GaBaSiH in P3m1 / ML-r²SCAN (remark: without LO-TO splitting) / highest optical phonon frequency at Γ 1281 cm^-1